compound; symmetry; functional; volume-specific absorption cross-section σ_abs/V of a small sphere in H₂O (700–1350 nm) [μm²/μm³]
Ba3SrAgPd12; P21/m; ML-r2SCAN meta-GGA; 5.53
ScAl6Zn4Ga6Mo3; C2/m; ML-r2SCAN meta-GGA; 3.95
francium thallium silver iodide (Fr2TlAgI6); Fm-3m; ML-r2SCAN+rVV10; 15.9
lanthanum scandium antimonide (LaScSb2); Pmmn; ML-r2SCAN+rVV10; 4.32
intermetallic Y2Pd3ZnGa4; P-4m2; ML-r2SCAN meta-GGA; 4.09
ordered AuIn0.5Al0.5; P2_1/m; ML-r2SCAN meta-GGA; 2.55
hafnium copper antimonide (HfCu3Sb2); P6_3/mmc; ML-r2SCAN meta-GGA; 4.12
intermetallic Mo3Ni3Pt2; Pmmm; ML-r2SCAN meta-GGA; 2.76
ZrSc15Co3Cu12Pb2; P1; ML-r2SCAN meta-GGA; 6.94
calcium copper nitride (CaCuN); P4/mmm; ML-r2SCAN+rVV10; 4.29
intermetallic Ca2RhAl; Amm2; ML-r2SCAN meta-GGA; 7.06
scandium chromium iridium boride (Sc2CrIr5B2); P4/mbm; ML-r2SCAN meta-GGA; 3.09